Approximate values from a learned model (not calculations):

| Crystal | Functional | Remark | Work of separation (WoS) [J/m^2] |
|---|---|---|---|
| cubic CdSe(110) on top of Y3TaO7(110) | ML-r2SCAN+rVV10 | this method failed a lab check | 0.81 |
| Pt2B(0001) on top of BaSiN2(010) | ML-r2SCAN+rVV10 | this method failed a lab check | 0.92 |
| ZnTe(110) on top of Au(111) | ML-r2SCAN+rVV10 | this method failed a lab check | 1.06 |
| BaGeF6(01-12) on top of ZrTe(10-10) | ML-r2SCAN+rVV10 | this method failed a lab check | 0.32 |
| Rb2O(100) on top of Y2BiO2(001) | ML-r2SCAN+rVV10 | this method failed a lab check | 0.54 |
| ScB2(11-20) on top of Si2CN4(100) | ML-r2SCAN+rVV10 | this method failed a lab check | 2.19 |
| V3Sn(100) on top of AlP(110) | ML-r2SCAN+rVV10 | this method failed a lab check | 2.47 |
| Bi4Si3O12(100) on top of HfO2(010) (Pbca) | ML-r2SCAN+rVV10 | this method failed a lab check | 1.41 |
| Mo3Ge(100) on top of TiAl(001) | ML-r2SCAN+rVV10 | this method failed a lab check | 4.83 |
| Ag2F(10-10) on top of Ca2Ta2O7(110) | ML-r2SCAN+rVV10 | this method failed a lab check | 1.05 |
| Ba3As2O8(0001) on top of TmAu(110), fit 2 | ML-r2SCAN+rVV10 | this method failed a lab check | 1.07 |
| SnO(001) on top of Cs2PbCl6(111) | ML-r2SCAN+rVV10 | this method failed a lab check | 0.41 |
| SbI3(01-12) on top of ZrS3(001) | ML-r2SCAN+rVV10 | this method failed a lab check | 0.20 |
| NaBr(100) on top of K(110) | ML-r2SCAN+rVV10 | this method failed a lab check | 0.24 |
| Ni3S2(10-11) on top of BAsO4(100) | ML-r2SCAN+rVV10 | this method failed a lab check | 0.35 |
| YbSi2(11-21) on top of B6P(0001) | ML-r2SCAN+rVV10 | this method failed a lab check | 2.87 |
| Sn(100) on top of ScTaO4(010) | ML-r2SCAN+rVV10 | this method failed a lab check | 0.46 |
| Cmcm ScGe(010) on Fm-3m MgO(100), fit 2 | ML-r2SCAN+rVV10 | this method failed a lab check | 0.68 |
| Fm-3m MgS(100) on P-6m2 InSe(0001) | ML-r2SCAN+rVV10 | this method failed a lab check | 0.26 |
| ε-GaSe(0001) on top of PrAlO3(11-20) | ML-r2SCAN+rVV10 | this method failed a lab check | 0.34 |
| ZnTe(110) on top of RuSb2(101) | ML-r2SCAN+rVV10 | this method failed a lab check | 0.89 |
| InP(111)B on top of KLuS2(0001) | ML-r2SCAN+rVV10 | this method failed a lab check | 0.85 |
| BaPd(010) on top of TiB2(0001), fit 4 | ML-r2SCAN+rVV10 | this method failed a lab check | 2.46 |
| Sb(01-15) on top of TaTe2(20-1) | ML-r2SCAN+rVV10 | this method failed a lab check | 0.36 |
| CoSn(10-10) on top of CoGe(100) | ML-r2SCAN+rVV10 | this method failed a lab check | 3.01 |
| KCl(110) on top of hexagonal CdS(11-20) | ML-r2SCAN+rVV10 | this method failed a lab check | 0.38 |
| β-MoTe2(001) on top of Ba2TiO4(10-1) | ML-r2SCAN+rVV10 | this method failed a lab check | 0.33 |
| R3m MoS2(0001) on Pmmn Cu3Ge(001) | ML-r2SCAN+rVV10 | this method failed a lab check | 0.60 |
| IrSi(101) on top of CaMoO4(101) | ML-r2SCAN+rVV10 | this method failed a lab check | 0.86 |
| P6/mmm YSi2(10-11) on F-43m SiGe(110) | ML-r2SCAN+rVV10 | this method failed a lab check | 1.64 |
| PbZrO3(011) on top of CaS(100) | ML-r2SCAN+rVV10 | this method failed a lab check | 0.97 |
| K2MgH4(001) on top of Hf(0001) | ML-r2SCAN+rVV10 | this method failed a lab check | 1.07 |